Estimates, from a fitted model

# ML-estimated melting point [K]; ML-estimated volume per atom [Å³/atom]; ML-estimated coefficient of linear thermal expansion [10⁻⁶ K⁻¹]; ML-estimated thermal conductivity [W/(m K)]; ML-estimated heat of formation [eV/atom]
Rh₇Si₃, 1800 13.22 10 12 -0.68
KHg2Br5, 540 32.8 36 0.35 -0.9
As₆Sn₅, 740 24.2 16 25 -0.10
TcCsO₄, 820 20.6 43 1.5 -1.8
GaNaK₂F₆, 1200 13.97 26 2.9 -3.1
Rb₃PS₃, 910 31.1 32 0.76 -1.2
PtAs, 1200 17.02 11 20 -0.43
Tl₈S₇, 770 26.3 17 0.67 -0.28
Ga13Au126, 1000 16.78 17 57 -0.03
Mn5P2, 1400 12.18 19 3.7 -0.49
SnK₃F₇, 1000 16.53 29 1.4 -2.9
MgGePt, 1400 16.65 14 21 -0.66
CaICl, 1000 34.4 25 1.6 -2.3
Ca4Bi3, 1600 31.9 19 1.0 -1.0
Ta₃Ge, 2500 17.09 6.5 12 -0.24
Ca0.39F2Sr0.61, 1600 15.13 19 3.9 -4.2
CdLaRbTe₃, 1200 37.6 22 0.72 -1.3
Im-3m Nb0.79Mo0.21, 2400 17.36 7.1 51 -0.07
BeN (Pbca, orthorhombic), 1600 7.22 9 30 -0.9
TbCe, 1100 32.9 8 9 -0.06
Be₃P₂, 2000 12.79 9 20 -0.49
SiNiTe, 1200 18.18 12 10 -0.31
Im-3m In7Ru3, 1300 20.3 12 5.3 -0.16
Nb₀.₄₃Ta₀.₅₇C₀.₉₄, 3800 11.03 7.3 48 -0.75